Predictions of a model fitted to DFT for known or invented materials (not first-principles results):

ML-r²SCAN gives Nb<sub>35</sub>V<sub>4</sub>Ga<sub>14</sub>SiSb<sub>7</sub> (I-4m2) a formation energy from the elements of -0.4 eV/atom.

ML-r2SCAN+U predicts that Ca<sub>6</sub>La<sub>6</sub>Ti<sub>4</sub>GeB (P1) has a formation energy from the elements of -0.1 eV/atom.

ML-r2SCAN+rVV10 predicts that Ni2TiZrS6 (Fdd2) has a formation energy from the elements of -1.1 eV/atom.

ML-r²SCAN gives NbVSn<sub>4</sub> (I4/mcm) a formation energy from the elements of 0.0 eV/atom.

ML-r²SCAN predicts that Ca<sub>2</sub>Ru<sub>2</sub>Zn<sub>2</sub>C (C2/m) has a formation energy from the elements of -0.2 eV/atom.

ML-r²SCAN gives SrMgZn (P-62m) a formation energy from the elements of -0.1 eV/atom.

ML-r2SCAN+rVV10 predicts that C14H10N4O6 (P21/c) has a formation energy from the elements of -0.1 eV/atom.

ML-GGA-PBEsol gives Ti<sub>20</sub>Sn<sub>4</sub>Sb<sub>9</sub>N<sub>3</sub> (P6<sub>3</sub>/mcm) a formation energy from the elements of -0.8 eV/atom.

ML-r²SCAN predicts that AlGa<sub>3</sub>Ni<sub>4</sub>Ge<sub>4</sub>Pt<sub>12</sub> (C2/m) has a formation energy from the elements of -0.5 eV/atom.

ML-r²SCAN predicts that CaAg8TeCl8 (R-3) has a formation energy from the elements of -0.9 eV/atom.

ML-r²SCAN gives Li<sub>2</sub>LaPuO<sub>2</sub>Se<sub>2</sub> (P4mm) a formation energy from the elements of -2.6 eV/atom.

ML-r²SCAN predicts that Ba<sub>6</sub>Sr<sub>2</sub>YbMgIn (C2/m) has a formation energy from the elements of -0.1 eV/atom.

ML-r2SCAN+U predicts that RbLiV<sub>2</sub>Ir<sub>4</sub>O<sub>12</sub> (C2/m) has a formation energy from the elements of -1.6 eV/atom.

ML-r²SCAN predicts that Sn<sub>3</sub>AlO (Pm-3m) has a formation energy from the elements of -0.5 eV/atom.

ML-r²SCAN gives Gd<sub>2</sub>V<sub>10</sub>GaBSb<sub>2</sub>O<sub>36</sub> (P-1) a formation energy from the elements of -2.5 eV/atom.

ML-r²SCAN predicts that La16Mg5ZrSc3In15 (P4/mmm) has a formation energy from the elements of -0.5 eV/atom.